Properties predicted by machine learning for known or invented materials (not first-principles results):

| Compound | Functional | Remark | Result |
|---|---|---|---|
| Pnma SrSnO3(001) on P-3m1 SrMg2As2(10-11) | ML-r²SCAN+rVV10 with HSE06 band edges | - | hole barrier from SrSnO3 into SrMg2As2 -3.11 eV |
| R-3m CdCN2(01-12) on Fm-3m MgO(100) | ML-r²SCAN+rVV10 with HSE06 band edges | - | hole barrier from CdCN2 into MgO 0.98 eV |
| P4/nmm Ba2OTe(001) on P4/nmm ThOS(001) | ML-r²SCAN+rVV10 with HSE06 band edges | - | hole barrier from Ba2OTe into ThOS 1.64 eV |
| BaF2(110)/PbBr2(100) | ML-r²SCAN+rVV10 with HSE06 band edges | - | hole barrier from BaF2 into PbBr2 -1.13 eV |
| Pnma Ca3SiO(001) on I4/mmm SrO2(001), fit 2 | ML-r²SCAN+rVV10 with HSE06 band edges | - | hole barrier from Ca3SiO into SrO2 3.85 eV |
| CaWO4(001)/tetragonal GeO2(100) | ML-r²SCAN+rVV10 with HSE06 band edges | - | hole barrier from CaWO4 into GeO2 0.05 eV |
| cubic C(100)/GdScO3(001) | ML-r²SCAN+rVV10 with HSE06 band edges | 4f levels left out | hole barrier from C into GdScO3 2.57 eV |
| CsCl(110)/MnSe(100) | ML-r²SCAN+rVV10 with HSE06 band edges | - | hole barrier from CsCl into MnSe -3.58 eV |
| BaO(100)/La2TiO5(100) | ML-r²SCAN+rVV10 with HSE06 band edges | - | hole barrier from BaO into La2TiO5 0.94 eV |
| R-3m RbLuSe2(11-20) on Fddd RuAl2(101) | ML-r²SCAN+rVV10 with HSE06 band edges | - | hole barrier from RbLuSe2 into RuAl2 -1.98 eV |
| GaSe(0001) [P6_3/mmc]/MgAl2Se4(0001) | ML-r²SCAN+rVV10 with HSE06 band edges | - | hole barrier from GaSe into MgAl2Se4 -0.10 eV |
| MgTi2O5(001)/RbTaO3(010) [Amm2] | ML-r²SCAN+rVV10 with HSE06 band edges | - | hole barrier from MgTi2O5 into RbTaO3 0.04 eV |
| SrCl2(111)/Ag2SiS3(10-1) | ML-r²SCAN+rVV10 with HSE06 band edges | - | hole barrier from SrCl2 into Ag2SiS3 -2.12 eV |
| GdVO4(110)/tetragonal BaTiO3(110) | ML-r²SCAN+rVV10 with HSE06 band edges | 4f levels left out | hole barrier from GdVO4 into BaTiO3 -1.05 eV |
| Ag2SO4(111)/rhombohedral MoS2(0001) | ML-r²SCAN+rVV10 with HSE06 band edges | - | hole barrier from Ag2SO4 into MoS2 -0.20 eV |
| ScNiBi(110)/Ca2SnO4(010) | ML-r²SCAN+rVV10 with HSE06 band edges | - | hole barrier from ScNiBi into Ca2SnO4 3.80 eV |